Machine-learning estimates for real and hypothetical materials.

- stack with a mixed oxide of samarium (75%) and uranium (25%) between amorphous SiO$_{2}$ and amorphous HfO$_{2}$: ML-r2SCAN (remark: a learned potential made the glass; this method failed a lab check; the HfO2 is largely crystalline) threshold voltage shift ΔV$_{th}$ -0.332 V
- stack with a mixed oxide of terbium (50%) and thorium (50%) between amorphous SiO$_{2}$ and amorphous HfO$_{2}$: ML-r2SCAN (remark: a learned potential made the glass; this method failed a lab check; the HfO2 is largely crystalline) threshold voltage shift ΔV$_{th}$ -0.386 V
- stack with a mixed oxide of europium (50%) and titanium (50%) between amorphous SiO$_{2}$ and amorphous HfO$_{2}$: ML-r2SCAN (remark: a learned potential made the glass; this method failed a lab check; the HfO2 is largely crystalline) threshold voltage shift ΔV$_{th}$ -0.224 V
- stack with a mixed oxide of silver (50%) and tantalum (50%) between amorphous SiO$_{2}$ and amorphous HfO$_{2}$: ML-r2SCAN (remark: a learned potential made the glass; this method failed a lab check; the HfO2 is largely crystalline) threshold voltage shift ΔV$_{th}$ -0.670 V
- stack with a mixed oxide of dysprosium (50%) and radium (50%) between amorphous SiO$_{2}$ and amorphous HfO$_{2}$: ML-r2SCAN (remark: a learned potential made the glass; this method failed a lab check; the HfO2 is largely crystalline) threshold voltage shift ΔV$_{th}$ -0.767 V
- stack with a mixed oxide of yttrium (75%) and gallium (25%) between amorphous SiO$_{2}$ and amorphous HfO$_{2}$: ML-r2SCAN (remark: a learned potential made the glass; this method failed a lab check; the HfO2 is largely crystalline) threshold voltage shift ΔV$_{th}$ -0.295 V
- amorphous SiO2/HfO2 with an oxide layer of Al, at 10.9×10¹⁴ cations/cm²: ML-r2SCAN (remark: a learned potential made the glass; this method failed a lab check; the HfO2 is largely crystalline) threshold voltage shift ΔV$_{th}$ 0.200 V
- stack with a mixed oxide of europium (75%) and scandium (25%) between amorphous SiO$_{2}$ and amorphous HfO$_{2}$: ML-r2SCAN (remark: a learned potential made the glass; this method failed a lab check; the HfO2 is largely crystalline) threshold voltage shift ΔV$_{th}$ -0.346 V
- stack with a mixed oxide of scandium (50%) and tungsten (50%) between amorphous SiO$_{2}$ and amorphous HfO$_{2}$: ML-r2SCAN (remark: a learned potential made the glass; this method failed a lab check; the HfO2 is largely crystalline) threshold voltage shift ΔV$_{th}$ -0.140 V
- amorphous SiO2/HfO2 with an oxide layer of 75% Nd and 25% Zr: ML-r2SCAN (remark: a learned potential made the glass; this method failed a lab check; the HfO2 is largely crystalline) threshold voltage shift ΔV$_{th}$ -0.464 V
- stack with a mixed oxide of molybdenum (75%) and boron (25%) between amorphous SiO$_{2}$ and amorphous HfO$_{2}$: ML-r2SCAN (remark: a learned potential made the glass; this method failed a lab check; the HfO2 is largely crystalline) threshold voltage shift ΔV$_{th}$ -0.229 V
- amorphous SiO2/HfO2 with an oxide layer of 75% U and 25% La: ML-r2SCAN (remark: a learned potential made the glass; this method failed a lab check; the HfO2 is largely crystalline) threshold voltage shift ΔV$_{th}$ -0.266 V